Neural-network predictions.

Calculations on a Hf2Ge(112) (I4/mcm)/C(111) (Fd-3m) stack with ML-r2SCAN+rVV10 with HSE06 band edges (remark: this method failed a lab check) yield an n-type Schottky barrier height of 4.07 eV. Calculations on P6/mmm TiB2(0001) on I-42d SiO2(001) with ML-r2SCAN+rVV10 with HSE06 band edges (remark: this method failed a lab check) yield an n-type Schottky barrier height of 2.80 eV. With ML-r2SCAN+rVV10 with HSE06 band edges, we obtain for a Na(100) (Im-3m)/GeS(100) (Pnma) stack (remark: this method failed a lab check) an n-type Schottky barrier height of 0.30 eV. With ML-r2SCAN+rVV10 with HSE06 band edges, we obtain for a V2AlC(0001) (P63/mmc)/MgNb2O6(010) (Pbcn) stack (remark: this method failed a lab check) an n-type Schottky barrier height of 0.85 eV.